Learned estimates of DFT results for materials that may not exist (not first-principles results):

Calculations on Zr on the Tb site (ZrTb) in Tb₃CuSiSe₇ (P6₃, no. 173) with ML-DD-RSH-CAM (remark: further charges may be stable; 4f levels left out) yield a transition level above valence band (0/-1) of 2.4 eV. With ML-HSE, we obtain for Cr on V's site in ZnV2O6 (C2/m) (remark: further charges may be stable) a transition level above valence band (0/-1) of 2.2 eV. With ML-HSE, we obtain for F on the O site (FO) in InSbO₄ (P2₁/c, no. 14) (remark: further charges may be stable) a transition level above valence band (0/-1) of 3.1 eV. With ML-r2SCAN with HSE06 band edges, we obtain for interstitial H in TiSiO4 (F-43m) (remark: further charges may be stable) a transition level above valence band (0/-1) of 5.0 eV. With ML-r2SCAN with HSE06 band edges, we obtain for Ni on the Fe site (NiFe) in Fe₂Si₂O₇ (Fd-3m, no. 227) (remark: further charges may be stable) a transition level above valence band (0/-1) of 1.5 eV. With ML-r2SCAN+rVV10 with HSE06 band edges, we obtain for O on the Se site (OSe) in SnAsSe (Pnna, no. 52) (remark: further charges may be stable) a transition level above valence band (0/-1) of 1.8 eV. With ML-HSE, we obtain for Zn on Sn's site in HfNiSn (F-43m) (remark: further charges may be stable) a transition level above valence band (0/-1) of 0.0 eV. With ML-HSE, we obtain for Si on Al's site in AlVO4 (I-4) (remark: further charges may be stable) a transition level above valence band (0/-1) of 5.1 eV. Calculations on N on O's site in CuAlO2 (R-3m) with ML-HSE (remark: further charges may be stable) yield a transition level above valence band (0/-1) of 0.7 eV. Calculations on Mg on the Bi site (MgBi) in intermetallic Y₃Au₃Bi₄ (I-43d, no. 220) with ML-r2SCAN+rVV10 with HSE06 band edges (remark: further charges may be stable) yield a transition level above valence band (0/-1) of 0.1 eV. Calculations on H vacancy in HIO3 (P212121) with ML-r2SCAN+rVV10 with HSE06 band edges (remark: further charges may be stable) yield a transition level above valence band (0/-1) of 1.3 eV. Calculations on Te vacancy in CdGa4Sb4Te (R3m) with ML-HSE (remark: further charges may be stable) yield a transition level above valence band (0/-1) of 0.6 eV. Calculations on O on the Br site (OBr) in CuHgSeBr (Pmma, no. 51) with ML-r2SCAN+rVV10 with HSE06 band edges (remark: further charges may be stable) yield a transition level above valence band (0/-1) of 0.6 eV. With ML-DD-RSH-CAM, we obtain for C on the Bi site (CBi) in Bi₃O₅ (bismuth oxide) (P-1, no. 2) (remark: further charges may be stable) a transition level above valence band (0/-1) of 2.1 eV. Calculations on P on the S site (PS) in Ge₃Ir₂S₃ (R-3, no. 148) with ML-HSE (remark: further charges may be stable) yield a transition level above valence band (0/-1) of 0.0 eV. Calculations on a N self-interstitial (Nᵢ) in CsRa₂NO₃ (Cc, no. 9) with ML-r2SCAN with HSE06 band edges (remark: further charges may be stable) yield a transition level above valence band (0/-1) of 1.7 eV. With ML-HSE, we obtain for S on the F site (SF) in InF₃ (indium fluoride) (R-3c, no. 167) (remark: further charges may be stable) a transition level above valence band (0/-1) of 5.0 eV. With ML-r2SCAN with HSE06 band edges, we obtain for N on the O site (NO) in ordered Ga₁.₅Al₀.₅O₃ (P-1, no. 2) (remark: further charges may be stable) a transition level above valence band (0/-1) of 2.3 eV. With ML-r2SCAN+rVV10 with HSE06 band edges, we obtain for Ag vacancy in Ag2HgGeTe3Se (P1) (remark: further charges may be stable) a transition level above valence band (0/-1) of 0.0 eV. Calculations on Na on the Ca site (NaCa) in Ca₂InCO₄ (I-4, no. 82) with ML-DD-RSH-CAM (remark: further charges may be stable) yield a transition level above valence band (0/-1) of 1.1 eV. Calculations on As on the Se site (AsSe) in CaSe (calcium selenide) (Fm-3m, no. 225) with ML-r2SCAN+rVV10 with HSE06 band edges (remark: further charges may be stable) yield a transition level above valence band (0/-1) of 1.1 eV. With ML-r2SCAN with HSE06 band edges, we obtain for Li on the Hg site (LiHg) in HgBeSe₂ (mercury beryllium selenide) (I-42d, no. 122) (remark: further charges may be stable) a transition level above valence band (0/-1) of 0.1 eV. With ML-HSE, we obtain for a S-on-Mg antisite (SMg) in ordered MgSe₀.₂S₀.₈ (R3m, no. 160) (remark: further charges may be stable) a transition level above valence band (0/-1) of 2.0 eV. With ML-HSE, we obtain for Ni on the Ga site (NiGa) in ordered In₀.₅Ga₀.₅As (R3m, no. 160) (remark: further charges may be stable) a transition level above valence band (0/-1) of 0.0 eV. Calculations on Co on the Al site (CoAl) in ordered CuIn₀.₅Al₀.₅Te₂ (I-4, no. 82) with ML-HSE (remark: further charges may be stable) yield a transition level above valence band (0/-1) of 0.0 eV. With ML-HSE, we obtain for Cl on Se's site in K2TiTeSe2 (Cmcm) (remark: further charges may be stable) a transition level above valence band (0/-1) of 1.6 eV. With ML-r2SCAN with HSE06 band edges, we obtain for Ca on Y's site in YVO4 (I41/amd) (remark: further charges may be stable) a transition level above valence band (0/-1) of 0.9 eV. Calculations on O on the Cl site (OCl) in Cs₅Nb₂S₄Cl₉ (Immm, no. 71) with ML-HSE (remark: further charges may be stable) yield a transition level above valence band (0/-1) of 1.1 eV. Calculations on Ti on the Ta site (TiTa) in fergusonite TbTaO₄ with ML-r2SCAN with HSE06 band edges (remark: further charges may be stable; 4f levels left out) yield a transition level above valence band (0/-1) of 1.0 eV. Calculations on Sc vacancy in K2Sc(CO3)(PO4) (P21/m) with ML-r2SCAN with HSE06 band edges (remark: further charges may be stable) yield a transition level above valence band (0/-1) of 1.7 eV. With ML-r2SCAN with HSE06 band edges, we obtain for an O-on-Br antisite (OBr) in Pb₂(SO₄)Br₂ (C2/c, no. 15) (remark: further charges may be stable) a transition level above valence band (0/-1) of 0.9 eV. With ML-HSE, we obtain for P on the S site (PS) in Y₃ONS₂ (C2/m, no. 12) (remark: further charges may be stable) a transition level above valence band (0/-1) of 1.2 eV.